Machine-learning estimates, not calculations

Task: estimate the ML-estimated HSE result for a pair made of Fe at the Ga position and Fe at the Ga position in β-Ga2O3 (C2/m).
Answer: pairing energy for neutral pair from neutral constituents (positive = bound) 0.1 eV

Task: estimate the surrogate r²SCAN result for F_i diffusion in rutile TiO2 (P42/mnm) (singly negative).
Answer: migration barrier 0.36 eV

Task: estimate the ML-predicted HSE result for vacancy-mediated F diffusion on the Te sublattice in zincblende ZnTe (F-43m) (triply positive).
Answer: migration barrier 1.37 eV

Q: What does ML-estimated HSE give for a pair made of Fe at the Al position and a Ni interstitial defect in alpha-Al2O3?
A: The pairing energy for Fe_Al× + Ni_i• ⇌ (Fe_Al-Ni_i)• (positive = bound) is 0.65 eV.

Task: estimate the ML-HSE result for a pair made of Ge at the Si position and La at the Si position in zircon-type HfSiO4.
Answer: pairing energy for Ge_Si× + La_Si× ⇌ (Ge_Si-La_Si)× (positive = bound) 0.09 eV

Q: What does ML-HSE give for a pair made of N at the Si position and Pt at the C position in 4H-SiC (P63mc) (remark: shallow levels aren't counted)?
A: The (1+/0) defect level below the bottom of the conduction band is 1.5 eV.

Task: estimate the estimated HSE result for Al on Zn's site next to Zn on Ga's site in InGaZnO4 (P2/m) (an ordered alloy).
Answer: pairing energy for Fermi level at the valence band maximum (positive = bound) 0.05 eV

Task: estimate the ML-HSE result for a pair made of Sn at the Ge position and a Cr interstitial defect in rutile GeO2 (P42/mnm).
Answer: pairing energy for Fermi level in the middle of the gap (positive = bound) 0.04 eV

Task: estimate the surrogate HSE result for K migration by the vacancy mechanism in Ge (Fd-3m) (diamond-cubic, on Ge's site, paired with a vacancy of Ge, charge -2).
Answer: migration barrier 2.14 eV

Q: What does ML-estimated HSE give for a pair made of Nb at the Mo position and a N interstitial defect in 2H-MoS2 (P63/mmc)?
A: The pairing energy for Nb_Mo′ + N_i• ⇌ (Nb_Mo-N_i)× (positive = bound) is 0.75 eV.

Task: estimate the surrogate HSE result for a pair made of Ga at the Si position and a Fe interstitial defect in low quartz (SiO2).
Answer: pairing energy for neutral pair from neutral constituents (positive = bound) 4.48 eV

Q: What does ML-estimated HSE give for a pair made of S at the O position and Sc at the Hf position in HfZrO4 (Pc) (chemically ordered alloy)?
A: The pairing energy for S_O•••••• + Sc_Hf• ⇌ (S_O-Sc_Hf)••••••• (positive = bound) is 2 eV.

Q: What does ML-estimated HSE give for Sn_i diffusion in zincblende ZnSe (F-43m) (net charge 0)?
A: The migration barrier is 0.68 eV.

Q: What does surrogate HSE give for a pair made of substitutional Sr and a H interstitial defect in C (Fd-3m)?
A: The pairing energy for Sr_C• + H_i• ⇌ (Sr_C-H_i)•• (positive = bound) is 2.37 eV.

Q: What does surrogate HSE give for P on O's site next to Se on O's site in bixbyite In2O3 (Ia-3) (remark: shallow levels aren't counted)?
A: The (1+/1−) defect level above the top of the valence band is 2.37 eV.

Q: What does estimated r²SCAN give for Br_i diffusion in fluorite-type CaF2 (Fm-3m) (singly positive)?
A: The migration barrier is 1.3 eV.

Task: estimate the estimated HSE result for a pair made of Si on the N site and a Li interstitial defect in β-Si3N4 (P63/m).
Answer: pairing energy for Si_N′ + Li_i• ⇌ (Si_N-Li_i)× (positive = bound) 1.12 eV

Q: What does ML-predicted HSE give for a pair made of a N vacancy defect and a Cu interstitial defect in wurtzite GaN (remark: shallow levels aren't counted)?
A: The (1+/0) defect level above the top of the valence band is 2.36 eV.

Task: estimate the ML-HSE result for a pair made of Ag at the La position and Ca at the La position in hexagonal La2O3.
Answer: pairing energy for Fermi level at the conduction band minimum (positive = bound) -0.09 eV

Q: What does surrogate HSE give for a pair made of Cd at the Al position and Ti at the Al position in wurtzite AlN (remark: shallow levels aren't counted)?
A: The (1+/0) defect level above the top of the valence band is 0.41 eV.

Q: What does ML-predicted HSE give for Sn migration by the interstitial mechanism in Cu2O (Pn-3m) (cuprite, charge +2)?
A: The migration barrier is 0.7 eV.

Task: estimate the estimated HSE result for Ca on Zr's site next to interstitial Ni in monoclinic ZrO2 (P21/c).
Answer: pairing energy for Ca_Zr× + Ni_i•• ⇌ (Ca_Zr-Ni_i)•• (positive = bound) 0.71 eV

Q: What does estimated HSE give for Zn on Si's site next to interstitial Mn in diamond cubic Si (Fd-3m) (remark: shallow levels aren't counted)?
A: The (1+/0) defect level above the top of the valence band is 0.43 eV.

Q: What does ML-predicted HSE give for a pair made of Y at the Hf position and an O interstitial in m-HfO2?
A: The pairing energy for Y_Hf′ + O_i• ⇌ (Y_Hf-O_i)× (positive = bound) is 0.64 eV.